Estimates for ideal, clean interfaces

1. CuAu(101) on PtTe$_2$(0001): ML-r²SCAN+rVV10 work per unit area to separate the interface into two free surfaces 1.08 J/m2
2. Al$_5$C$_3$N(0001) on ilmenite-type CaSnO$_3$(0001): ML-r²SCAN+rVV10 work per unit area to separate the interface into two free surfaces 1.1 J/m2
3. Fm-3m Co2MnAl(111) on Fm-3m Co2MnSi(111): ML-r²SCAN+rVV10 work per unit area to separate the interface into two free surfaces 6.33 J/m2
4. V$_3$Sb(110) on Na$_2$O(110): ML-r²SCAN+rVV10 (remark: this method failed a lab check: work of separation) work per unit area to separate the interface into two free surfaces 2.47 J/m2
5. GaAs(110) on ZnIn$_2$Se$_4$(100): ML-r²SCAN+rVV10 work per unit area to separate the interface into two free surfaces 0.54 J/m2
6. P63/mmc Ti2InN(0001) on P63/mmc V2GaC(0001): ML-r²SCAN+rVV10 work per unit area to separate the interface into two free surfaces 5.87 J/m2
7. I4/mmm Sr4As2O(001) on P3121 GeO2(10-11): ML-r²SCAN+rVV10 work per unit area to separate the interface into two free surfaces 1.68 J/m2
8. ZnGeAs$_2$(110) on Rb$_2$O(110): ML-r²SCAN+rVV10 work per unit area to separate the interface into two free surfaces 1.21 J/m2